# Estimates from a network trained on simulations for possibly hypothetical materials (not calculations)

[ML-r2SCAN meta-GGA] NiSi2 on InAlP2(001): specific interface energy γ_i = 0.7 J/m^2
[ML-r2SCAN meta-GGA] MgEr deposited on InGaAs2 (001): specific interface energy γ_i = -1.9 J/m^2
[ML-r2SCAN meta-GGA] NbPtSi deposited on InGaAs2 (001): specific interface energy γ_i = 1.2 J/m^2
[ML-r2SCAN meta-GGA] NiSi deposited on GaAs (001): specific interface energy γ_i = 1.4 J/m^2